Learned estimates of DFT results:

cubic ZnS(110)/orthorhombic GeS(100) interface
functional: ML-r2SCAN+rVV10
remark: this method failed a lab check
work of separation per unit area: 0.29 J m⁻²

amorphous Si92Fe8 oxide
functional: ML-r2SCAN+rVV10
remark: a learned potential made the glass
elastic modulus (E): 67 GPa

β-In0.5Al1.5O3/β-AlGaO3 heterostructure, coherently strained to (001)-oriented β-Al1.25In0.5Ga0.25O3
functional: an ML model of a dielectric-dependent hybrid + SOC
remark: this method failed a lab check
hole barrier from β-Al1.5In0.5O3 into β-AlGaO3: -0.19 eV

amorphous Sb34Te39Sn27
functional: ML-r2SCAN+rVV10
remark: a learned potential made the glass
ΔEf: -0.02 eV/atom

Cs2GeTe3 (space group C2/m), temperature: 300
functional: ML-DFT (r2SCAN)
Tr(κL)/3 of the isotopically pure material at 300 K (BTE, r2SCAN functional): 0.258 W/(m·K)

Ho3Te6Y (space group No. 11), Ho–Y exchange defect, charge: 0
functional: ML-DFT (r2SCAN)
site-exchange energy for two neighboring atoms: 0.12 eV

P-6m2 LiPd(10-10) on Fm-3m CaS(100)
functional: ML-r2SCAN+rVV10 with HSE06 band edges
remark: this method failed a lab check
electron injection barrier: 1.05 eV

GaN5Zr3 (space group No. 12)
functional: ML-DFT (r2SCAN)
E_f: -1.44 eV/atom

cubic ZnS(110)/orthorhombic RuSb2(110) interface
functional: ML-r2SCAN+rVV10
remark: this method failed a lab check
work of separation per unit area: 0.43 J m⁻²

As3GaNiS7 (space group No. 8)
functional: ML-DFT (r2SCAN)
remark: without LO-TO splitting
highest optical phonon frequency at Γ: 404 cm-1

Ge3In3Mo4Sc2 (space group No. 15)
functional: ML-DFT (r2SCAN)
E_f: -0.25 eV/atom

R3m KNO3(11-20) on C2/c Ba2ZnO3(010)
functional: ML-r2SCAN+rVV10 with HSE06 band edges
hole barrier from KNO3 into Ba2ZnO3: -3.00 eV